Estimated by a model fitted to DFT

I-4 Ti3Ge(101) on Im-3m Na(111) / ML-predicted r2SCAN+rVV10 / work of separation 1.21 J/m²
Pm-3m YZn(100) on I-42d CuInTe2(110) / ML-predicted r2SCAN+rVV10 (remark: this method failed a lab check: work of separation) / work of separation 2.07 J/m²
hexagonal CdS(11-20) with a Pd(110) overlayer / ML-predicted r2SCAN+rVV10 (remark: this method failed a lab check: work of separation) / work of separation 1.96 J/m²
SiO2(100) (P41212) with a Sr3SiO(010) overlayer / ML-predicted r2SCAN+rVV10 / work of separation 2.42 J/m²
Ta(110) with a NbAs(001) overlayer / ML-predicted r2SCAN+rVV10 / work of separation 4.97 J/m²
trigonal GeO2(10-10) with a NbGe2(0001) overlayer / ML-predicted r2SCAN+rVV10 (remark: this method failed a lab check: work of separation) / work of separation 2.53 J/m²
Pm-3m MgPd(111) on Im-3m Ta(110) / ML-predicted r2SCAN+rVV10 / work of separation 3.55 J/m²
TiSi2(010) (Fddd) with a ScSb(100) overlayer / ML-predicted r2SCAN+rVV10 / work of separation 1.46 J/m²
Ar(110) with a Gd2BiO2(103) overlayer / ML-predicted r2SCAN+rVV10 (remark: this method failed a lab check: work of separation) / work of separation 0.16 J/m²
Bi2O2Se(112) with a TiB2(10-11) overlayer / ML-predicted r2SCAN+rVV10 (remark: this method failed a lab check: work of separation) / work of separation 1.49 J/m²
Ti3AlN(110) with a NbSi2(10-10) overlayer / ML-predicted r2SCAN+rVV10 / work of separation 4.36 J/m²
YMg(110) with a ScSi(010) overlayer / ML-predicted r2SCAN+rVV10 / work of separation 1.8 J/m²
orthorhombic SrZrO3(010) with an YSe(100) overlayer / ML-predicted r2SCAN+rVV10 (remark: this method failed a lab check: work of separation) / work of separation 1.39 J/m²
Fm-3m TiN(100) on P2/c GdTaO4(010) / ML-predicted r2SCAN+rVV10 (remark: this method failed a lab check: work of separation) / work of separation 1.07 J/m²
MgAg(110) with a V2C(010) overlayer / ML-predicted r2SCAN+rVV10 / work of separation 2.66 J/m²
P63/mmc Os(10-10) on C2/m Nb6C5(021) / ML-predicted r2SCAN+rVV10 / work of separation 4.18 J/m²
ScAl3N4(010) [wurtzite (11-20)] with a BaCu2O2(100) overlayer / ML-predicted r2SCAN+rVV10 / work of separation 2.05 J/m²
Ru(0001) coating on WSi2(001) / ML-predicted r2SCAN+rVV10 (remark: this method has passed no lab check, and failed one on pairs that react) / work of separation 4.63 J/m²
TiRu(110) with an Au(111) overlayer / ML-predicted r2SCAN+rVV10 / work of separation 3.71 J/m²
TbAs(100) with a TmMg(100) overlayer / ML-predicted r2SCAN+rVV10 / work of separation 2.15 J/m²
Rb2P3(111) with a Na(110) overlayer / ML-predicted r2SCAN+rVV10 (remark: this method failed a lab check: work of separation) / work of separation 0.32 J/m²
Ge(111) with a Hf5Si3(0001) overlayer / ML-predicted r2SCAN+rVV10 (remark: this method failed a lab check: work of separation) / work of separation 2.91 J/m²
NdSF(001) with a Ta2B(001) overlayer / ML-predicted r2SCAN+rVV10 (remark: this method failed a lab check: work of separation) / work of separation 2.58 J/m²
PrPt2(110) with an AuZn(100) overlayer / ML-predicted r2SCAN+rVV10 / work of separation 2.88 J/m²